Machine-learning estimates, not calculations

- LaS(100) [Fm-3m] with an YbSi2(10-11) [P6/mmm] overlayer: surrogate r2SCAN+rVV10 ideal work of separation (W_sep) 1.19 J/m^2
- RuTe2(110) [Pa-3] with an Ir(110) [Fm-3m] overlayer: surrogate r2SCAN+rVV10 (remark: this method failed a lab check: work of separation) ideal work of separation (W_sep) 3.08 J/m^2
- CdS(100) [F-43m] with a ZnSiAs2(101) [I-42d] overlayer: surrogate r2SCAN+rVV10 ideal work of separation (W_sep) 0.8 J/m^2
- BaTe(100) [Fm-3m] with a NaN3(01-12) [R-3m] overlayer: surrogate r2SCAN+rVV10 ideal work of separation (W_sep) 0.37 J/m^2
- KSnAs(10-10) [P6_3mc] with a Pt(100) [Fm-3m] overlayer: surrogate r2SCAN+rVV10 (remark: this method failed a lab check: work of separation) ideal work of separation (W_sep) 2.34 J/m^2
- CrI3(0001) [R-3] with a Ta(110) [Im-3m] overlayer: surrogate r2SCAN+rVV10 (remark: this method failed a lab check: work of separation) ideal work of separation (W_sep) 1.25 J/m^2
- ZnGa2Te4(100) [I-4] with a Rh(100) [Fm-3m] overlayer: surrogate r2SCAN+rVV10 (remark: this method failed a lab check: work of separation) ideal work of separation (W_sep) 2.32 J/m^2
- SrZn2As2(0001) [P-3m1] with a TaSi2(0001) [P6_422] overlayer: surrogate r2SCAN+rVV10 (remark: this method failed a lab check: work of separation) ideal work of separation (W_sep) 1.61 J/m^2
- AgBr(111) [Fm-3m] with a Zr5Te6(11-20) [P-3m1] overlayer: surrogate r2SCAN+rVV10 (remark: this method failed a lab check: work of separation) ideal work of separation (W_sep) 1.19 J/m^2
- Mg3NF3(100) [Pm-3m] with a VN(100) [Fm-3m] overlayer: surrogate r2SCAN+rVV10 (remark: this method failed a lab check: work of separation) ideal work of separation (W_sep) 2.37 J/m^2
- rock salt-type LiCl(001)–Ta(110) interface: surrogate r2SCAN+rVV10 (remark: this method failed a lab check: a work of adhesion's change between two substrates) separation work 0.35 J/m^2
- RuAs2(101) [Pnnm] with a C(111) [Fd-3m] overlayer: surrogate r2SCAN+rVV10 ideal work of separation (W_sep) 3.86 J/m^2